A fitted model's guesses (not first-principles results):

| Formula | Symmetry | Method | Result |
|---|---|---|---|
| Ni9Mg3O2 | P-3m1 | ML-r²SCAN | predicted E_g 0.0 eV |
| Ga2Cs3B4N4 | P3m1 | ML-r²SCAN+rVV10 | bulk modulus B 36 GPa |